Rough figures, taken from calculations and perturbed at random

1. orthorhombic Si2N2O, P in place of one Si atom beside a C_N substitution: approximate HSE06 E(+1/0) − E_VBM 1.14 eV
2. polar orthorhombic HfO2, Si_Hf-Ti_Hf pair: approximate HSE06 (remark: the host may rearrange around Si_Hf–Ti_Hf(+2); the host may rearrange around Ti_Hf(+2)) Fermi-level-dependent binding energy at the host's own trapped hole's level 0.63 eV
3. zinc-blende SiGe [F-43m], nearest-neighbor pair of a H_i interstitial and substitutional carbon on the silicon sublattice, an ordered alloy: approximate HSE06 (remark: C_Si–H_i(+1) can rearrange into a lower defect; C_Si–H_i can rearrange into a lower defect) E_C − ε(+1/0) 1.2 eV
4. HfZrO4 [Pc], O vacancy beside Y on the Zr site, an ordered alloy: approximate HSE06 energy released by the reaction Y_Zr(-1) + v_O(-2) → Y_Zr–v_O(-3) 0.11 eV
5. 2H-MoS2 [P63/mmc], complex of Se on the S site and a vacant Mo site: approximate HSE06 -1/-2 level, VBM-referenced 0.62 eV
6. 4H-SiC [P63mc], boron in place of one carbon atom paired with a vacant carbon site: approximate HSE06 0/-1 level, VBM-referenced 2.11 eV
7. wurtzite AlN [P63mc], nearest-neighbour pair of Hf substituting for Al and the Hf-on-Al substitution: approximate HSE06 pair binding energy at total charge +2 -0.73 eV
8. θ-Al2O3, Ga in place of one Al atom paired with N on the O site: approximate HSE06 charge transition level (+3/+1) below the conduction band minimum 6.61 eV
9. diamond (C), C_i-C_i pair: approximate HSE06 binding energy (attraction positive) for C_i(-1) + C_i(0) → C_i–C_i(-1) 6.33 eV
10. zinc-blende GaP, Zn on Ga's site next to Zn on Ga's site: approximate HSE06 complex binding energy with E_F at the valence band's top 0.3 eV